These calculated values have been blurred a little, so none is exact

## diamond cubic elemental silicon in Fd3̄m, #227, aluminum substitutional next to oxygen in an interstitial position
approximate HSE06 results
transition level above valence band (+1/-1): 0.4 eV

## MgO in Fm-3m, Ga on Mg's site next to a vacancy of Mg
approximate HSE06 results
binding energy (positive if they attract) (Ga_Mg(+1) + v_Mg(-1) → Ga_Mg–v_Mg(0)): 0.54 eV

## fluorite-type calcium difluoride, diffusion of interstitial nitrogen, q=+1, unpaired electrons: 2
approximate r²SCAN results
migration barrier (in all three dimensions): 0.7 eV

## zinc-blende InP in F-43m, C on P's site next to a vacancy of In
approximate HSE06 results
remark: C_P–v_In(+3) can rearrange into a lower defect; C_P–v_In can rearrange into a lower defect; v_In(0) can rearrange into a lower defect; the host may rearrange around v_In(0); v_In can rearrange into a lower defect
binding energy (positive if they attract) (C_P(-1) + v_In(0) + 4 h⁺ → C_P–v_In(+3)): 2.68 eV